Si$_{3}$Ge covered by amorphous Ti$_{0.8}$Ta$_{0.2}$Te$_{2.1}$ by ML-r²SCAN with hybrid band edges (remark: a learned potential made the glass; this method failed a lab check) → electron barrier 1.03 eV
1L-WS$_{2}$ covered by amorphous Zr$_{0.8}$Be$_{0.2}$O$_{1.8}$ by ML-r²SCAN with hybrid band edges (remark: a learned potential made the glass; this method failed a lab check) → electron barrier 1.61 eV